At the ML-r²SCAN+rVV10 level, I4/mcm W5Si3(110) on P-4m2 InGaAs2(100) [zincblende (110)] (remark: this method failed a lab check) shows a work of separation of 2.27 J/m².
At the ML-r²SCAN+rVV10 level, bcc Li(110) on a cubic ZnS(110) substrate, lattice match 2 (remark: this method failed a lab check) shows a work of separation of 1.44 J/m².
At the ML-r²SCAN+rVV10 level, R-3m KPrS2(10-14) on P63/mcm Hf5Ge3(10-10) (remark: this method failed a lab check) shows a work of separation of 1.64 J/m².
According to ML-r²SCAN+rVV10, P63/mmc Be(0001) on R3m InGaZnO4(11-20) (remark: this method failed a lab check) has a work of separation of 1.63 J/m².
At the ML-r²SCAN+rVV10 level, rhombohedral Pt3Te4(0001) on a cubic Fe3O4(111) substrate (remark: this method failed a lab check) shows a work of separation of 1.03 J/m².
At the ML-r²SCAN+rVV10 level, α-BaCu2S2(100) on a PbFCl-type NdSF(001) substrate (remark: this method failed a lab check) shows a work of separation of 0.96 J/m².
At the ML-r²SCAN+rVV10 level, tetragonal CsAuCl3(001) on a tetragonal Ta2B(001) substrate (remark: this method failed a lab check) shows a work of separation of 2.27 J/m².
At the ML-r²SCAN+rVV10 level, Fm-3m LiCl(100) on Pmn21 Ag3PS4(100) (remark: this method failed a lab check) shows a work of separation of 0.27 J/m².
According to ML-r²SCAN+rVV10, Fm-3m Al(111) on C2221 BaNb2O6(021) (remark: this method failed a lab check) has a work of separation of 0.72 J/m².
At the ML-r²SCAN+rVV10 level, Fm-3m Xe(110) on I-42d CuInSe2(110) (remark: this method failed a lab check) shows a work of separation of 0.15 J/m².
At the ML-r²SCAN+rVV10 level, Pm-3m TiTc(111) on R-3 CrCl3(0001) (remark: this method failed a lab check) shows a work of separation of 1.24 J/m².
At the ML-r²SCAN+rVV10 level, perovskite Ti3AlC(100) on a rhombohedral KPrO2(0001) substrate (remark: this method failed a lab check) shows a work of separation of 0.31 J/m².